Compound & Space group & Method & Isochoric specific heat at 298 K [J/(g K)] \\
\hline
Bi15La2Ba3 & No. 12 & ML-r2SCAN+rVV10 & 0.133 \\
mullite-type Ga4Bi2O9 & - & ML-r2SCAN+U & 0.342 \\
YbCoSbO6 & P42nm & ML-r2SCAN+U & 0.371 \\
CuNbSe3 & Cmcm & ML-r2SCAN & 0.299 \\
ZrMg6P5 & No. 193 & ML-r2SCAN & 0.688 \\
C10H16O4Se2 & No. 2 & ML-r2SCAN+rVV10 & 0.831 \\
PdNiP2O7 & No. 74 & ML-r2SCAN & 0.521 \\
Mo2Ca3Si3O12 & No. 230 & ML-r2SCAN+U & 0.589 \\
RhRe4La4BrO16 & No. 7 & ML-r2SCAN & 0.292 \\
YRbSe2 & No. 166 & ML-r2SCAN+rVV10 & 0.289 \\
KMnTe2O8 & No. 6 & ML-r2SCAN & 0.477 \\
Y3O3S & No. 148 & ML-r2SCAN & 0.423 \\